## gold(111)/barium fluoride (110) (fluorite type) interface
ML-r2SCAN+rVV10 results
remark: this method failed a lab check
W_sep: 0.4 J/m^2

## gold(001)/magnesium aluminate (001) (spinel type) interface
ML-r2SCAN+rVV10 results
remark: this method failed a lab check
W_sep: 0.7 J/m^2

## Cu3Au(111)/niobium monoxide (110) (niobium monoxide type) interface
ML-r2SCAN+rVV10 results
remark: this method failed a lab check
W_sep: 2.6 J/m^2

## gold(001)/dititanium nitride (111) (anti-rutile type) interface
ML-r2SCAN+rVV10 results
remark: this method failed a lab check
W_sep: 2.9 J/m^2

## Rh(111) on In2O3(0001) (corundum structure)
ML-r2SCAN+rVV10 results
remark: this method failed a lab check
W_sep: 1.4 J/m^2

## cobalt(0001)/calcium fluoride (110) (fluorite type) interface
ML-r2SCAN+rVV10 results
remark: this method failed a lab check
W_sep: 0.5 J/m^2

## chromium(110)/Si-terminated trimolybdenum silicide (110) (A15 type) interface
ML-r2SCAN+rVV10 results
remark: this method failed a lab check
W_sep: 4.0 J/m^2

## Pb(111) on Si3N4(10−10) (α-silicon nitride structure)
ML-r2SCAN+rVV10 results
remark: this method failed a lab check
W_sep: 1.2 J/m^2

## Pt3Sn(111) on SrHfO3(001) (orthorhombic perovskite structure)
ML-r2SCAN+rVV10 results
remark: this method failed a lab check
W_sep: 1.2 J/m^2

## palladium(001)/sodium oxide (110) (antifluorite type) interface
ML-r2SCAN+rVV10 results
remark: this method failed a lab check
W_sep: 1.3 J/m^2

## indium(101)/Y-terminated yttrium diboride (11−21) (aluminium diboride type) interface
ML-r2SCAN+rVV10 results
remark: this method failed a lab check
W_sep: 1.8 J/m^2

## TiN(001) on SrO-ended SrTiO3(001) (cubic perovskite structure)
ML-r2SCAN+rVV10 results
remark: this method failed a lab check
W_sep: 0.8 J/m^2

## CuAu(101) on LaGaO3(120) (orthorhombic perovskite structure)
ML-r2SCAN+rVV10 results
remark: this method failed a lab check
W_sep: 1.0 J/m^2

## iridium(001)/N-terminated ditantalum nitride (11−21) (ε-Fe2N type) interface
ML-r2SCAN+rVV10 results
remark: this method failed a lab check
W_sep: 4.0 J/m^2

## antimony(0001)/nickel monosilicide (011) (MnP type) interface
ML-r2SCAN+rVV10 results
remark: this method failed a lab check
W_sep: 1.0 J/m^2

## potassium(110)/V-terminated SrVO3(001) (cubic perovskite type) interface
ML-r2SCAN+rVV10 results
remark: this method failed a lab check
W_sep: 1.3 J/m^2

## Rh(111) on HfSi2(101) (C49 structure)
ML-r2SCAN+rVV10 results
remark: this method failed a lab check
W_sep: 4.7 J/m^2

## Cu3Au(111)/dititanium nitride (111) (anti-rutile type) interface
ML-r2SCAN+rVV10 results
remark: this method failed a lab check
W_sep: 2.7 J/m^2

## nickel(111)/lanthanum aluminate (11−20) (rhombohedral perovskite type) interface
ML-r2SCAN+rVV10 results
remark: this method failed a lab check
W_sep: 1.5 J/m^2

## Cu(001) on TiO2(110) (brookite structure)
ML-r2SCAN+rVV10 results
remark: this method failed a lab check
W_sep: 1.0 J/m^2

## nickel monoaluminide (110)/tantalum(V) nitride (110) (pseudobrookite type) interface
ML-r2SCAN+rVV10 results
remark: this method failed a lab check
W_sep: 1.5 J/m^2

## CuZn(110)/molybdenum disilicide (110) (molybdenum disilicide type) interface
ML-r2SCAN+rVV10 results
remark: this method failed a lab check
W_sep: 3.0 J/m^2

## silver(001)/Sr-terminated strontium stannate (010) (orthorhombic perovskite type) interface
ML-r2SCAN+rVV10 results
remark: this method failed a lab check
W_sep: 0.7 J/m^2

## RuAl(110) on PtCoO2(11−20) (delafossite structure)
ML-r2SCAN+rVV10 results
remark: this method failed a lab check
W_sep: 3.1 J/m^2

## titanium aluminide (101)/V-terminated vanadium diboride (0001) (aluminium diboride type) interface
ML-r2SCAN+rVV10 results
remark: this method failed a lab check
W_sep: 4.7 J/m^2

## cadmium(0001)/B-terminated scandium diboride (11−21) (aluminium diboride type) interface
ML-r2SCAN+rVV10 results
remark: this method failed a lab check
W_sep: 1.8 J/m^2

## Cu3Au(111) on SrF2(110) (fluorite structure)
ML-r2SCAN+rVV10 results
remark: this method failed a lab check
W_sep: 0.5 J/m^2

## bismuth(0001)/zirconium disilicide (001) (C49 type) interface
ML-r2SCAN+rVV10 results
remark: this method failed a lab check
W_sep: 0.8 J/m^2

## iron(110)/yttrium orthoaluminate (100) (orthorhombic perovskite type) interface
ML-r2SCAN+rVV10 results
remark: this method failed a lab check
W_sep: 1.7 J/m^2

## iridium(001)/TaN-terminated ditantalum nitride (10−11) (ε-Fe2N type) interface
ML-r2SCAN+rVV10 results
remark: this method failed a lab check
W_sep: 4.4 J/m^2

## rhodium(001)/Ti-terminated pentatitanium trisilicide (10−11) (Mn5Si3 type) interface
ML-r2SCAN+rVV10 results
remark: this method failed a lab check
W_sep: 5.5 J/m^2

## cadmium(0001)/Ta-terminated ditantalum boride (001) (CuAl2 type) interface
ML-r2SCAN+rVV10 results
remark: this method failed a lab check
W_sep: 2.7 J/m^2